1. Ac3PrNa4S8 in R-3m, rhombohedral: ML-r2SCAN+rVV10 shifted to the HSE06 gap onset of direct absorption at 1 per μm 3.77 eV
2. AgCoK2H6 in P-3m1, trigonal: ML-r2SCAN shifted to the HSE06 gap onset of direct absorption at 1 per μm 3.76 eV
3. C14Si18MgN4O14 in P-1: ML-r2SCAN+rVV10 shifted to the HSE06 gap onset of direct absorption at 1 per μm 3.02 eV
4. K2AgCl3 in Pnma: ML-r2SCAN+rVV10 shifted to the HSE06 gap onset of direct absorption at 1 per μm 4.58 eV
5. CdRbSiAs2 in P-1, triclinic: ML-r2SCAN+rVV10 shifted to the HSE06 gap onset of direct absorption at 1 per μm 2.02 eV
6. NbCu3Te2S2 in Cmm2, orthorhombic: ML-r2SCAN+rVV10 shifted to the HSE06 gap onset of direct absorption at 1 per μm 2.39 eV
7. NH4MnTe3S6 in R3: ML-r2SCAN shifted to the HSE06 gap onset of direct absorption at 1 per μm 1.22 eV
8. La2NbO5 in C2/m: ML-r2SCAN shifted to the HSE06 gap onset of direct absorption at 1 per μm 1.82 eV
9. RhBa2TeO6 in R-3m, rhombohedral: ML-r2SCAN shifted to the HSE06 gap onset of direct absorption at 1 per μm 1.86 eV
10. Ca3Al4ZnO10 in Cmmm: ML-r2SCAN shifted to the HSE06 gap onset of direct absorption at 1 per μm 5.89 eV
11. NaNbP2O8 in C2/c, monoclinic: ML-r2SCAN shifted to the HSE06 gap onset of direct absorption at 1 per μm 4.55 eV
12. PtCuF6 in R-3, rhombohedral: ML-r2SCAN+U shifted to the HSE06 gap onset of direct absorption at 1 per μm 2.93 eV
13. C14H15ClI2O in P-1, triclinic: ML-r2SCAN+rVV10 shifted to the HSE06 gap onset of direct absorption at 1 per μm 3.39 eV
14. Al2MgGeN4 in Pbcm, orthorhombic: ML-r2SCAN shifted to the HSE06 gap onset of direct absorption at 1 per μm 4.55 eV
15. Th2H2SeS2 in R-3m, rhombohedral: ML-r2SCAN+rVV10 shifted to the HSE06 gap onset of direct absorption at 1 per μm 3.76 eV
16. Fe3Ga4InU4O24 in P21/c, monoclinic: ML-r2SCAN shifted to the HSE06 gap onset of direct absorption at 1 per μm 3.33 eV
17. GdSe3H3 in P63/m, hexagonal: ML-r2SCAN shifted to the HSE06 gap onset of direct absorption at 1 per μm 2.88 eV
18. SrB2Te4 in Cccm, orthorhombic: ML-r2SCAN+rVV10 shifted to the HSE06 gap onset of direct absorption at 1 per μm 2.27 eV
19. Ti2As2Ru4O11 in Pnma, orthorhombic: ML-r2SCAN+U shifted to the HSE06 gap onset of direct absorption at 1 per μm 1.70 eV
20. IrW2O8 in P-31c: ML-r2SCAN+rVV10 shifted to the HSE06 gap onset of direct absorption at 1 per μm 1.19 eV
21. SrGe4O9 in Cc: ML-r2SCAN shifted to the HSE06 gap+SOC onset of direct absorption at 1 per μm 5.07 eV
22. tantalum oxyphosphate (TaO(PO4)) in Imm2, orthorhombic: ML-r2SCAN shifted to the HSE06 gap onset of direct absorption at 1 per μm 5.24 eV
23. Hg2CdCaSe4 in I-42m, tetragonal: ML-r2SCAN+rVV10 shifted to the HSE06 gap onset of direct absorption at 1 per μm 1.32 eV
24. LaGaIr2S6 in P21/m: ML-r2SCAN shifted to the HSE06 gap+SOC onset of direct absorption at 1 per μm 2.05 eV